The numbers that follow are not calculations or measurements: all are machine-learned estimates of what the specified method would give. Some random noise has been added.

In the case of the O-W pair (O<sub>i</sub>–W<sub>i</sub>) in theta-aluminium oxide, the pairing energy (neutral defects, positive means attraction) from ML-estimated HSE06 hybrid DFT is 5.5 eV.
The ML-estimated r2SCAN meta-GGA data give the relaxed separation work for MnP-type NiGe(011) coated with Fe(110), with 1/2 ML of S at the boundary (remark: not checked against measurements) as 0.74 J m-2.
With the ML-estimated r2SCAN+rVV10 functional, the interfacial work of separation (both surfaces relaxed, impurity retained by the one that binds it more strongly) for an interface holding O at an areal density of 12.4 nm^-2 between K(110) and tungsten carbide-type MoC(101̄1) (remark: this method has passed no lab check, and failed one on pairs that react) works out to 2.11 J m-2.
Question: For an extra C atom between lattice sites at an interface site in the SiO₂/SiGe₃(001) stack (remark: an idealized interface; a learned potential made the glass), what is the segregation energy in ML-estimated r2SCAN meta-GGA? Answer: about -0.43 eV.
We report the ML-estimated HSE06 hybrid DFT binding energy (positive if they attract) (between neutral defects) for a pair made of an Al interstitial and a Ru substitutional on Ge in zinc-blende Si0.5Ge0.5 (F-43m, cubic, ordered mixed crystal) as about 2.30 eV.
Method: ML-estimated r2SCAN meta-GGA; property: segregation energy per dopant atom; structure: interstitial Hf at the junction of Ti (hcp) and Si(110) (remark: an idealized interface); value: -2.6 eV.
Note on Ni(001) on rutile-type RuO₂(100) with an amount of C equivalent to 0.44 ML where the two meet (remark: this method has passed no lab check, and failed one on pairs that react): relaxed work of separation (impurity left on the energetically preferred surface) with ML-estimated r2SCAN+rVV10 is 1.6 J m-2.
Entry for Ru_i–Ni_B in c-BN: ML-estimated HSE06 hybrid DFT binding energy of the complex (positive = bound) for neutral pair from neutral constituents = about 2.7 eV.
With the ML-estimated r2SCAN+rVV10 functional, the relaxed interfacial work of separation for the In(101)/rock salt-type ZrC(001) interface after the addition of a sheet density of 9.9e14 H atoms per cm² (remark: this method has passed no lab check, and failed one on pairs that react) works out to about 0.6 J m-2.
For Ta at an interstitial site at the plane of contact between Y₂Zr₂O₇ and Si₃Ge(001) (remark: an idealized interface; a learned potential made the glass), the bulk-to-interface segregation energy at the ML-estimated r2SCAN meta-GGA level of theory is about -0.49 eV.
What does ML-estimated HSE06 hybrid DFT give for the complex binding energy (neutral pair from neutral constituents, positive = bound) of the Pt-La pair (Pt_C–La_C) in carbon (C) (Fd-3m, cubic)? 0.5 eV.
Q: What is the ML-estimated HSE06 hybrid DFT interstitial-to-cluster binding energy for diamond-cubic germanium (Fd-3m) containing one Li atom in an interstitial position attached to a dopant-vacancy complex of composition Se2V (remark: all defects neutral)? A: 1.82 eV.
Within ML-estimated r2SCAN+rVV10, the work of separation (relaxed separated slabs minus the joined interface, per unit area, with the impurity on its preferred side) for the In(101)/fluorite-type NiSi₂(110) stack with 9.8 atoms/nm² of C between the layers (remark: this method has passed no lab check, and failed one on pairs that react) comes to 1.11 J m-2.
Applied to the Cl interstitial bound to the Se3V complex in diamond-cubic Ge (Fd-3m), ML-estimated HSE06 hybrid DFT gives the interstitial trapping energy (energy before capture minus energy after, neutral charge states throughout) as 3.1 eV.
